Approximate values: calculated results with some random noise added.

In the case of Si on Hf's site next to Y on Hf's site in HfSiO4 (I41/amd), the ε(-1/-2) − Ev from approximate r2SCAN is about 4.67 eV.
If approximate HSE06 is used for C on O's site next to Hf on In's site in bixbyite In2O3 (Ia-3) (remark: the host may rearrange around C_O–Hf_In(+5); C_O–Hf_In(+5) may not be converged; C_O–Hf_In(+2) has rearranged away from the named sites), the resulting ε(+5/+2) − Ev is 2.62 eV.
For the metastable Ec − ε(+1/0) for Al on Si's site next to F on C's site in 4H-SiC (P63mc), the approximate HSE06 value is 2.0 eV.
With approximate HSE06, the binding energy Eb (Al_Zr′ + C_O^{••••} -> (Al_Zr–C_O)^{•••}, positive means attraction) for the (C_O–Al_Zr) defect complex in monoclinic ZrO2 (P2_1/c) (remark: the host may rearrange around C_O(+4)) is 2.95 eV.
Result for substitutional S on Ge site 9 (5 Ti, 1 Ge and 2 Si neighbors) in the amorphous Ti0.50(Si,Ge)0.50 contact film on Si0.5Ge0.5 (sample 4), approximate HSE06 + SOC level, change in n-type Schottky barrier height: -0.01 eV.
Turning to the (W_Hf–C_O) defect complex in monoclinic HfO2 (remark: C_O–W_Hf can rearrange into a lower defect), the approximate PBE0 binding energy Eb (C_O^{•} + W_Hf^{•} -> (C_O–W_Hf)^{••}, positive means attraction) amounts to about 1.6 eV.
Note on Al migration by the vacancy mechanism in GaAs (F-43m, zinc-blende, on Ga's site, paired with a vacancy of Ga, charge -3): migration barrier in all three dimensions with approximate r2SCAN is about 2.25 eV.
As for C on O's site next to Ta on Zr's site in monoclinic ZrO2 (P21/c), the metastable ε(+6/+5) − Ev with approximate HSE06 comes out at 1.3 eV.
For the (N_O–Hf_In) defect complex in c-In2O3, we find the approximate r2SCAN E(d = 3.83 Å) − E(nearest pair) for q = 0 (lowest found) to be about -0.2 eV.
The predicted Ec − ε(+4/+2) for the (W_In–N_O) defect complex in bixbyite In2O3, using approximate HSE06, is about 1.9 eV.
We report the approximate HSE06 binding energy Eb (neutral pair from neutral constituents, positive means attraction) for the (Ti_Si–O_C) defect complex in 4H-SiC as 1.19 eV.
Within the approximate r2SCAN approximation, the E_seg (relative to bulk Si0.25Ge0.75) for substitutional N on Ge or Si sites at the Ge/Si0.25Ge0.75(001) interface (incorporated dose: 1.59x10^14 at/cm2) (remark: another sort of site lies lower; the alloy is an ordered stand-in) takes the value about -0.02 eV.
The valence-band offset (GaSb minus In0.1875Al0.8125As0.5Sb0.5) for GaSb/In0.1875Al0.8125As0.5Sb0.5 on GaSb(001), according to approximate HSE06 + SOC, is about 0.59 eV.
